Predictions of a model fitted to DFT for possibly hypothetical materials (not first-principles results):

Q: What does ML-r2SCAN+rVV10 give for Ca10In6CN (P63/mcm)?
A: The shear modulus is 24.2 GPa.

Q: What does ML-r2SCAN+rVV10 give for amorphous Hf68Al26Bi6 oxide (remark: a learned potential made the glass)?
A: The Young's modulus is 145 GPa.